Machine-learning estimates, not calculations

Calculations on Imm2 Cu2SnTe3(010) on Fm-3m Ni(100) with ML-r2SCAN+rVV10 yield a W$_{sep}$ of 2.1 J m-2.
Calculations on Pt3Sn(111) on GeO2(110) (rutile structure) with ML-r2SCAN+rVV10 (remark: this method failed a lab check: a work of adhesion's change between two substrates) yield a W$_{sep}$ of 0.9 J m-2.
With ML-r2SCAN+rVV10, we obtain for P3121 BaZnO2(10-10) on R-3m Ba2NF(0001) a W$_{sep}$ of 0.9 J m-2.
Calculations on P6/mmm ScB2(0001) on P4mm BaTiO3(100) with ML-r2SCAN+rVV10 (remark: this method failed a lab check: work of separation) yield a W$_{sep}$ of 2.9 J m-2.
With ML-r2SCAN+rVV10, we obtain for Pnma MoGe$_2$(101) on top of P$\bar{3}$m1 MgBr$_2$(0001) (remark: this method failed a lab check: work of separation) a W$_{sep}$ of 0.4 J m-2.
Calculations on P$\bar{3}$m1 CaZn$_2$As$_2$(0001) on top of Cmcm BaZnOS(011) with ML-r2SCAN+rVV10 yield a W$_{sep}$ of 0.8 J m-2.
With ML-r2SCAN+rVV10, we obtain for R-3c LaAlO3(01-12) on Pnma NdScO3(100) a W$_{sep}$ of 1.6 J m-2.
With ML-r2SCAN+rVV10, we obtain for Fd-3m LaRu2(111) on Fm-3m PrH2(111) a W$_{sep}$ of 1.9 J m-2.
Calculations on P6/mmm SrPd$_5$(11$\bar{2}$1) on top of Im$\bar{3}$m Mo(111) with ML-r2SCAN+rVV10 yield a W$_{sep}$ of 3.7 J m-2.
With ML-r2SCAN+rVV10, we obtain for Fm$\bar{3}$m NaBr(100) on top of P$\bar{3}$m1 CaZn$_2$As$_2$(0001) a W$_{sep}$ of 0.3 J m-2.
With ML-r2SCAN+rVV10, we obtain for Fm$\bar{3}$m NbC(100) on top of I4/mcm Zr$_2$Si(001) a W$_{sep}$ of 3.2 J m-2.
Calculations on Fm$\bar{3}$m TaC(100) on top of P4/mmm FePt(001) with ML-r2SCAN+rVV10 yield a W$_{sep}$ of 3.5 J m-2.